Estimated by a model fitted to DFT

We ran ML-HSE06 on a pair made of substitutional Si and substitutional Cl (SiGe–ClGe) in diamond-cubic germanium and found that its binding energy ((Cl_Ge-Si_Ge)^0 formed from Cl_Ge^0 + Si_Ge^0, energy released on pairing) is 0.27 eV. We ran ML-predicted HSE06 on a pair made of a Li interstitial defect and an As-for-Si substitution (Li_i–As_Si) in low quartz (silica) (remark: shallow levels aren't counted) and found that its ε(2+/+) − Ev is 2.83 eV. We ran ML-r2SCAN on interstitial K (K_i) diffusion in boron nitride (space group P6_3/mmc) (hexagonal, +1 charge state) and found that its migration barrier is 0.3 eV. When a pair made of a Cr interstitial defect and substitutional Nb (Cr_i–Nb_Si) in c-silicon is calculated with estimated HSE06, the binding energy (neutral pair from neutral constituents, energy released on pairing) is 0.67 eV. When interstitial Ta (Ta_i) diffusion in aluminum oxide (space group R-3c) (corundum, +3 charge state) is calculated with estimated r2SCAN, the migration barrier is 3.44 eV. When Y on Hf's site next to interstitial O in monoclinic HfO2 (space group P21/c) is calculated with estimated HSE06, the binding energy ((Y_Hf-O_i)^+ formed from Y_Hf^- + O_i^2+, energy released on pairing) is 0.94 eV. We ran surrogate HSE06 on interstitial Ti (Ti_i) diffusion in cadmium telluride (space group F-43m) (zinc-blende, neutral) and found that its migration barrier is 0.93 eV. When a pair made of an Y-for-In substitution and a K-for-In substitution (YIn–KIn) in c-indium(III) oxide is calculated with ML-predicted HSE06, the binding energy ((K_In-Y_In)^2- formed from K_In^2- + Y_In^0, energy released on pairing) is -0.01 eV.